# Values estimated by a neural network for real and hypothetical materials (not simulated directly)

ML-r2SCAN+rVV10 shifted to the HSE06 gap predicts that Se₄SiSr₂ (space group P2₁) has an efficiency of an ideal solar cell 0.5 μm thick by direct absorption of 1.3 %.

ML-r2SCAN+rVV10 shifted to the HSE06 gap predicts that KTl2ScBr8 (space group P2/m) has an efficiency of an ideal solar cell 0.5 μm thick by direct absorption of 20.1 %.